Machine-learning estimates, not calculations

R-3c TeO3(0001) on Pnma LaBO3(100) by estimated r2SCAN+rVV10 => work of separation W_sep 1.3 J m⁻²
YP (100) [Fm-3m] on a Mo2N (001) [I4_1/amd] substrate by estimated r2SCAN+rVV10 => work of separation W_sep 1.9 J m⁻²
Ti2Se (100) [Pnnm] on a PtS (101) [P4_2/mmc] substrate by estimated r2SCAN+rVV10 (remark: this method failed a lab check: work of separation) => work of separation W_sep 3.1 J m⁻²
LaZn5 (10-10) [P6/mmm] on a TaRu (110) [P4/mmm] substrate by estimated r2SCAN+rVV10 => work of separation W_sep 3.4 J m⁻²